{"compound": "SiO₂/HfO₂ (amorphous, oxide dipole layer with Ta/Pm = 75/25)", "method": "ML-r2SCAN meta-GGA", "remark": "a learned potential made the glass; this method failed a lab check; the HfO2 is largely crystalline", "Vth shift [V]": -0.214}
{"compound": "monoclinic HfFeF₆", "space_group": "No. 12", "system": "(100) face, from the bulk band edges", "method": "ML-HSE06 hybrid DFT", "IP [eV]": 6.86}
{"compound": "molybdenum disulfide (0001) (R3m)/cadmium diphosphide (100) (Pna2₁) interface", "method": "ML-r²SCAN+rVV10", "remark": "this method failed a lab check", "ideal work of separation [J/m2]": 0.37}
{"compound": "monoclinic C₇H₅IN₂", "space_group": "No. 4", "method": "ML-HSE06 hybrid DFT", "estimated band-gap energy [eV]": 3.53}